Estimates from a network trained on simulations for known or invented materials (not first-principles results).

When K2PdSe2 (potassium palladium selenide) (Immm, No. 71) is calculated with ML-r2SCAN+rVV10, the electron effective mass is 0.6 electron masses.

We ran ML-r2SCAN+rVV10 with HSE06 band edges on LaSe(100) on ZnTe(110), fit 3 (remark: this method failed a lab check) and found that its electron barrier is 0.8 eV.

When melt-quenched amorphous tin zinc tungsten tantalum oxide (Sn0.49Zn0.3W0.15Ta0.06O1.88) is calculated with ML-r2SCAN+rVV10 (remark: a learned potential made the glass), the formation energy is -1.9 eV/atom.

When Rh(100) covered by YNiBi(110) is calculated with ML-r2SCAN+rVV10 (remark: this method failed a lab check), the work of separation is 3.5 J/m².

We ran ML-HSE06 on a vanadium vacancy (Vac_V) in Sc2V2TeO3 (C2, No. 5) (remark: further charges may be stable) and found that its transition level above valence band (0/-1) is 0.6 eV.

When K0.5Ag0.5Nb0.5Sb0.5O3/SrHf0.25Ti0.75O3 on SrZrO3(001) is calculated with an ML model of a dielectric-dependent hybrid+SOC (remark: this method failed a lab check), the hole barrier from the first layer into the second is -0.1 eV.

When the (010) surface of Cs2Li2GeO4 (P-1) (from the bulk band edges) is calculated with ML-r²SCAN, the ionization energy is 3.3 eV.

We ran ML-r2SCAN with HSE06 band edges on the VNi2/GaAs(100) interface (remark: this method failed a lab check) and found that its electron barrier is 0.7 eV.

We ran ML-r2SCAN+rVV10 with HSE06 band edges on CoSi2(111) on CdSiAs2(110) (remark: this method failed a lab check) and found that its electron barrier is 0.5 eV.

When a-Mg-B-Ti-Hf (6 at.% B, 6 at.% Ti and 4 at.% Hf, balance Mg) is calculated with ML-r²SCAN (remark: a learned potential made the glass), the density is 2.5 g/cm³.

When the GaN/Ba0.7Si0.3O1.3 interface is calculated with ML-r2SCAN with hybrid band edges (remark: a learned potential made the glass; this method failed a lab check), the electron barrier is 1.7 eV.

We ran ML-r2SCAN with HSE06's shift on melt-quenched amorphous silicon aluminum boron calcium oxide (Si0.36Al0.28B0.19Ca0.17O1.595) (remark: a learned potential made the glass; this method failed a lab check) and found that its predicted Tauc gap is 6.7 eV.